Surrogate-model predictions

At the ML-predicted r2SCAN+rVV10 level, I4/mcm CuAl2(101) on P4/nmm Ta2Se(001) shows a work of separation of 0.53 J m⁻².
At the ML-predicted r2SCAN+rVV10 level, the V3B2(100)/zinc telluride (110) interface (remark: this method failed a lab check: work of separation) shows a work of separation of 1.99 J m⁻².
At the ML-predicted r2SCAN+rVV10 level, the palladium(110)/germanium(110) interface (remark: this method failed a lab check: work of separation) shows a work of separation of 3.99 J m⁻².
According to ML-predicted r2SCAN+rVV10, osmium(0001) in contact with corundum-type indium oxide (11−20) (remark: this method failed a lab check: a work of adhesion's change between two substrates) has a work of separation of 1.96 J m⁻².
At the ML-predicted r2SCAN+rVV10 level, the Nb3S4(10-10)/gallium arsenide (110) interface (remark: this method failed a lab check: work of separation) shows a work of separation of 1.14 J m⁻².
According to ML-predicted r2SCAN+rVV10, the palladium silicide (11-21)/BaMoO3(111) interface has a work of separation of 2.76 J m⁻².
According to ML-predicted r2SCAN+rVV10, the titanium trialuminide (101)/sodium chloride (100) interface (remark: this method failed a lab check: work of separation) has a work of separation of 0.29 J m⁻².
At the ML-predicted r2SCAN+rVV10 level, the rubidium oxide (111)/PZT 50/50 (110) [perovskite (100)] interface shows a work of separation of 1.27 J m⁻².
At the ML-predicted r2SCAN+rVV10 level, F-43m BeS(111)A on Fm-3m CaF2(111) shows a work of separation of 0.76 J m⁻².
At the ML-predicted r2SCAN+rVV10 level, the platinum(100)/ferroelectric orthorhombic hafnium oxide (100) interface (remark: this method failed a lab check: work of separation) shows a work of separation of 1.53 J m⁻².
At the ML-predicted r2SCAN+rVV10 level, Pm-3m SmRh(110) on R-3m PtCoO2(0001) shows a work of separation of 5.12 J m⁻².
At the ML-predicted r2SCAN+rVV10 level, Pm-3m TbMg(110) on I4/mmm Y2BiO2(103) shows a work of separation of 1.62 J m⁻².
At the ML-predicted r2SCAN+rVV10 level, the TiW(110) [bcc (110)]/Ba2PCl(10-14) interface (remark: this method failed a lab check: work of separation) shows a work of separation of 1.66 J m⁻².
According to ML-predicted r2SCAN+rVV10, Fm-3m TaN(100) on I4/mmm Ca4Sb2O(001) (remark: this method failed a lab check: work of separation) has a work of separation of 0.96 J m⁻².
According to ML-predicted r2SCAN+rVV10, rhodium(001) in contact with rhenium trioxide (110) (remark: this method has passed no lab check, and failed one on pairs that react) has a work of separation of 1.38 J m⁻².
At the ML-predicted r2SCAN+rVV10 level, the FeAl6(100)/titanium disilicide (010) (Cmcm) interface shows a work of separation of 2.86 J m⁻².